About these data: all values are estimated by a machine-learned model of the named method and are neither calculated nor measured. Some random noise has been added.

Surrogate HSE06 neutral-pair binding energy for H at an interstitial site and the Sb-on-O substitution side by side in LaAlO3 (R-3c): 3.21 eV.
Surrogate r2SCAN+rVV10 | Cu(111) on Al2O3(11-20) (corundum structure) with Cl at 3.7 atoms per nm² where the two meet (remark: this method failed a lab check: a work of adhesion's change between two substrates) | relaxed work of separation | 0.59 J/m2
Going by surrogate r2SCAN, the interfacial work of separation for W(110) bonded to ScB2(10-11) (aluminium diboride structure) with O at 0.83 monolayer coverage in between (remark: not checked against measurements) should be 0.9 J/m².
Estimated binding energy (energy released when two neutral defects form a neutral pair) for the product of one Cl atom adsorbed on the sheet falling into a vacant Se site in monolayer MoSe2 (surrogate HSE06): 4.0 eV.
The surrogate r2SCAN result for the work of separation (relaxed, with the impurity staying on whichever surface gives the lower energy) of Nb(110) on NaCl(110) (rock salt structure) with 4.6 atoms/nm² of H where the two meet (remark: not checked against measurements) is about 0.4 J/m².
